Estimated by a model fitted to DFT

| crystal | space group | case | theory | complex binding energy (isolated defects minus complex) for Ni_Si^2- + P_Si^+ ⇌ (Ni_Si-P_Si)^- [eV] |
|---|---|---|---|---|
| 4H-silicon carbide | P6_3mc | complex formed by a nickel dopant on a silicon site and a phosphorus dopant on a silicon site | ML-HSE06 hybrid DFT | 0.89 |